Surrogate-model predictions for known or invented materials (not calculations).

Crystal; Symmetry; Functional; Real part of the dielectric constant at a wavelength of 633 nm
Y2La3CaSe6; C2/m; ML-r2SCAN+rVV10; -1.1